Machine-learning estimates, not calculations

crystal; method; remark; ideal work of separation [J m⁻²]
cubic HfRu (111) deposited on tetragonal K2PdCl4 (111); ML-predicted r2SCAN+rVV10; this method failed a lab check: work of separation; 2.1
A15 W (111) deposited on rhombohedral RbSmO2 (0001); ML-predicted r2SCAN+rVV10; this method failed a lab check: work of separation; 0.6
I-43d Y2C3(100) on Pnma SrNbO3(010); ML-predicted r2SCAN+rVV10; -; 2.2
scheelite-type CaWO4 (001) deposited on tetragonal NiSi3P4 (100); ML-predicted r2SCAN+rVV10; -; 0.4
I4/mmm Mn2Au(001) on P4/mmm CuAu(001); ML-predicted r2SCAN+rVV10; -; 3
Cmcm NbB(111) on P63/mmc Ru(0001); ML-predicted r2SCAN+rVV10; -; 5.4
C2/m TiO(20-1) on Immm V3B4(001); ML-predicted r2SCAN+rVV10; -; 5.6
cubic LiCl (100) deposited on SiO2 (001) [P4_12_12]; ML-predicted r2SCAN+rVV10; -; 1.2
Fm-3m LaMg3(110) on P42/mnm TiO2(110); ML-predicted r2SCAN+rVV10; this method failed a lab check: work of separation; 2.1
I41md TaP(001) on Pm-3m Fe4N(110); ML-predicted r2SCAN+rVV10; -; 4.2
Fdd2 Y3Ge5(011) on P4/mmm NbIr(100); ML-predicted r2SCAN+rVV10; -; 3.5
monazite-structured LaPO4 (001)/RuAl (110) interface; ML-predicted r2SCAN+rVV10; this method failed a lab check: a work of adhesion's change between two substrates; 0.9
cubic ZnAl2O4 (110) deposited on orthorhombic CaZrO3 (100); ML-predicted r2SCAN+rVV10; -; 3
β-Ta2N (11-2-1) deposited on tetragonal CoSn2 (110); ML-predicted r2SCAN+rVV10; -; 2.5
cubic TiRu (110) deposited on cubic Cs2SnCl6 (110); ML-predicted r2SCAN+rVV10; this method failed a lab check: work of separation; 1.2
cubic TiIr3 (110) deposited on cubic RuAl (100); ML-predicted r2SCAN+rVV10; -; 5